Q: What does ML-r²SCAN+rVV10 give for the potassium yttrium actinium sulfide K3YAc2S6 (space group C2/m)?
A: The effective mass of holes is 1.65 mₑ.

Task: estimate the ML-r2SCAN meta-GGA result for the (10-1) surface plane of palladium titanium telluride Pd2TiTe3 (space group P21/m).
Answer: surface energy σ 0.12 J/m²

Task: estimate the ML-HSE06 hybrid DFT result for GaMgHgCuTe4 (space group I-4).
Answer: heat of formation -0.52 eV/atom

Task: estimate the ML-r²SCAN+rVV10 with HSE06 band edges result for I4/mmm Ba2ZnN2(110) on P3121 S(10-10).
Answer: valence-band offset (Ba2ZnN2 minus S) 0.81 eV

Task: estimate the ML-r2SCAN meta-GGA result for a hexagonal perovskite Ir2MgBa3O9(0001) slab.
Answer: surface energy σ 1.05 J/m²

Q: What does ML-r²SCAN+rVV10 give for the cesium rhodium uranium sulfide CsRhUS3 (space group Cmcm)?
A: The heat of formation is -1.43 eV/atom.

Task: estimate the ML-r²SCAN+U result for Sc3Fe3Si2Sn6MoO22 (space group P41).
Answer: effective mass of holes 12.2 mₑ

Q: What does ML-r²SCAN+rVV10 give for BeB2ON2 (space group Cmc21)?
A: The mean κ_lat at room temperature with no phonon–isotope scattering (r2SCAN phonon BTE) is 149 W/mK.

Q: What does an ML model of the study of adsorption in HSE06+D4 (starting from r²SCAN+rVV10's structures) give for the (001) surface plane of copper tin phosphide CuSn2P (space group P4mm)?
A: The energy change on oxygen adsorption using the HSE06 hybrid functional with Grimme's D4 dispersion is 0.73 eV.

Q: What does ML-r2SCAN meta-GGA give for NbAg2SbO6 (space group Fm-3m)?
A: The conduction-band effective mass is 0.40 mₑ.

Task: estimate the ML-r²SCAN+rVV10 result for Sn(100) on CaTiO3(100) (orthorhombic perovskite structure) (remark: this method failed a lab check).
Answer: work of separation 0.63 J/m²

Q: What does ML-HSE06 hybrid DFT give for BiNaTeS (space group P1)?
A: The estimated E_gap is 1.37 eV.

Q: What does ML-r2SCAN meta-GGA give for Ta/InP(110)?
A: The interfacial energy σ is -0.43 J/m².

Q: What does ML-r²SCAN+rVV10 give for Na(110) [Im-3m] on top of Dy2O2Te(0001) [P-3m1] (remark: this method failed a lab check)?
A: The work of separation is 0.50 J/m².

Task: estimate the ML-r2SCAN meta-GGA result for ordered CaSe0.5S0.5 (space group P4/mmm).
Answer: bulk modulus B0 56 GPa

Q: What does ML-r²SCAN on a learned potential's paths give for migration of the silicon interstitial in nickel disilicide (space group Fm-3m) (path: the easiest)?
A: The Em is 0.69 eV.